According to ML-r2SCAN, Ru2RhLa8 (space group C2/m) has a reflectance at 633 nm of 56 %.

At the ML-r²SCAN+rVV10 level, TaS3 (10-2) covered by TaAs2 (20-1) shows a V_CPD of 0.1 eV.

At the ML-r2SCAN level, Al4Si3Ge3P8Pd2 (space group P1) shows a SOC-corrected cohesive energy of 4.1 eV atom⁻¹.

According to ML-r2SCAN, TiZnCu2S4 (space group I-42m) has an electron polaron effective mass of 1.0 m_e.

According to ML-HSE06, NbYbMg2O6 (space group Fm-3m) has an electronic dipole polarizability of 13 Å³ per formula unit.

According to ML-r2SCAN, Ga3Ag5Mg2 (space group Ibam) has a reflectance at the dip of 68 %.

According to ML-r2SCAN, RhAgO2 (space group P21/m) has a stiffness coefficient c66 of 44 GPa.

According to ML-r2SCAN, GaAuPtSi (space group Pmn21) has a −ε_1/ε_2 at 633 nm of 0.1.